orthorhombic Ac₃Ge₅ in Cmcm, #63, Geᵢ migration, path: the easiest; ML-r2SCAN on a learned potential's paths; migration barrier 0.42 eV
hexagonal KB₄CN₃ in P6̄m2, #187, Bᵢ migration, ion charge: 3, path: the easiest; ML-HSE06 on a learned potential's paths; migration barrier 1.29 eV